crystal	symmetry	system	theory	remark	defect formation energy of the +1 charge state for E_F at the valence band edge [eV]
Sc2SeS2	Immm	Cl on S's site, in the growth that favours it most	ML-r2SCAN with HSE06 band edges	further charges may be stable	-1.3
stannite-type Cu2CdGeTe4	-	point defect In(Cd), at the allowed chemical potentials that minimize its formation energy	ML-r2SCAN+rVV10 with HSE06 band edges	further charges may be stable	0.0
AgCuCdSiTe4	#82	point defect Sr(Cu), at the allowed chemical potentials that minimize its formation energy	ML-r2SCAN+rVV10 with HSE06 band edges	further charges may be stable	1.6
ordered PbZr0.5Ti0.5O3	#99	point defect La(Zr), at the allowed chemical potentials that minimize its formation energy	ML-r2SCAN with HSE06 band edges	further charges may be stable	2.2
GeSeS	#52	point defect Cr(Se), at the allowed chemical potentials that minimize its formation energy	ML-r2SCAN+rVV10 with HSE06 band edges	further charges may be stable	1.5
Ca11Al14O32	C2	Ga on Al's site, in the growth that favours it most	ML-r2SCAN with HSE06 band edges	further charges may be stable	-0.8
ordered Mg0.5Zn0.5Se	#147	point defect Al(Mg), at the allowed chemical potentials that minimize its formation energy	ML-r2SCAN+rVV10 with HSE06 band edges	further charges may be stable	-1.8
GeAsSe	#52	point defect Sb(Se), at the allowed chemical potentials that minimize its formation energy	ML-r2SCAN+rVV10 with HSE06 band edges	further charges may be stable	0.5